| Crystal | Symmetry | Method | Elastic constant (C66) [GPa] |
|---|---|---|---|
| tetragonal TiMo2Pt9 | #123 | ML-r2SCAN | 137.2 |